Estimated by a model fitted to DFT

{"compound": "α-quartz SiO2", "system": "nearest-neighbor pair of a Mg atom occupying a Si site and As substituting for O", "method": "ML-predicted HSE06", "fixed-charge binding energy for As_O(+2) + Mg_Si(+1) → As_O–Mg_Si(+3) [eV]": 7.44}
{"compound": "monoclinic HfO2", "system": "Al on the Hf site next to O substituting for Hf", "method": "surrogate HSE06", "binding energy (positive if they attract) (Al_Hf(-1) + O_Hf(-1) → Al_Hf–O_Hf(-2)) [eV]": 0.46}
{"compound": "β-Ga2O3", "system": "interstitial H next to an extra, interstitial Li atom", "method": "ML-HSE06", "binding energy evaluated at the conduction band's bottom [eV]": 0.03}
{"compound": "monoclinic ZrO2", "space_group": "P21/c", "system": "C at a Zr site next to a N_O substitution", "method": "surrogate HSE06", "energy released by the reaction C_Zr(0) + N_O(+5) → C_Zr–N_O(+5) [eV]": 3.19}
{"compound": "alpha-SnO", "system": "nearest-neighbour configuration of an interstitial H atom and the B_Sn substitutional defect", "method": "estimated HSE06", "binding energy evaluated at mid-gap [eV]": 1.04}
{"compound": "zinc-blende GaAs", "space_group": "F-43m", "system": "Ta occupying one Ga site and the Ga interstitial side by side", "method": "ML-predicted HSE06", "fixed-charge binding energy (q = +1) [eV]": 0.77}
{"compound": "InGaZnO4", "space_group": "P2/m", "system": "complex of a single Nb atom replacing Ga and Ti at a site normally held by Ga at nearest-neighbour separation, an ordered alloy", "method": "estimated HSE06", "equilibrium binding energy at the conduction band's bottom [eV]": -0.46}
{"compound": "4H-SiC", "system": "empty C lattice site as a nearest neighbour of an extra Ni atom between lattice sites", "method": "ML-predicted HSE06", "binding energy evaluated at the valence band's top [eV]": 0.14}